Output of a DFT surrogate for real and hypothetical materials

* double-layer NbReSe4: ML-r²SCAN+rVV10 (remark: this method failed a lab check) work of separation 0.354 J/m²
* double-layer PdOsSe4: ML-r²SCAN+rVV10 (remark: this method failed a lab check) work of separation 0.480 J/m²
* bilayer Cr3S4: ML-r²SCAN+rVV10 (remark: this method failed a lab check) work of separation 0.366 J/m²
* double-layer InSb2S4Cl: ML-r²SCAN+rVV10 (remark: this method failed a lab check) work of separation 0.412 J/m²